compound  symmetry  theory  electronic polarisability [Å³ per formula unit]
Bi5TiSi5BO21  P1  ML-DFT-HSE06  44.9
Na2SrCl4  Pbam  ML-DFT-r2SCAN  14.6
BaYCrS4  Imma, No. 74  ML-r²SCAN and PBEsol+U  26.8
CuMg(SO4)2  P21/c  ML-DFT-HSE06  12.0
Sr3Fe3NbGe2O14  P321, No. 150  ML-r²SCAN+U and HSE06  35.4
CoBi2O3Br2  P-1, No. 2  ML-r²SCAN+U+rVV10 and HSE06  21.4
KAsO3  R3m  ML-DFT-HSE06  6.50
CuSrHfO4  Imma  ML-DFT-HSE06  11.3
Rb3PtH5  P4/mbm, No. 127  ML-DFT-r2SCAN  17.7
LaBiS3  Pnma, No. 62  ML-DFT-HSE06  21.6
Ca3GeTe4  P4/mmm, No. 123  ML-r²SCAN and r²SCAN+rVV10  44.6
K2TeOF4  Cmcm, No. 63  ML-DFT-HSE06  10.0
PbHg2F8  I-42m, No. 121  ML-DFT-r2SCAN  16.2
Tl2ZnB2O5  C2  ML-PBEsol+U  18.4
Sr2Ge2Bi2O9  P63/m, No. 176  ML-DFT-HSE06  26.9
LiCrSi2O6  C2/c, No. 15  ML-DFT-HSE06  10.0
Ba2LaAg5S6  C2/m, No. 12  ML-DFT-HSE06  50.5
Ra2Mn3H2Ir2O14  P-1, No. 2  ML-r²SCAN+U and HSE06  40.3
NaPrSe2  R-3m, No. 166  ML-DFT-r2SCAN  15.8
KHg2AlTe4  P3121  ML-DFT-HSE06  46.0
MgZnP2Se6  P21, No. 4  ML-DFT-HSE06  38.7
cubic gadolinium digermanate  -  ML-DFT-HSE06  14.9
Cs2SnSe3  C2/m, No. 12  ML-DFT-HSE06  28.0
CuVO4  Imma, No. 74  ML-r²SCAN+U and HSE06  10.3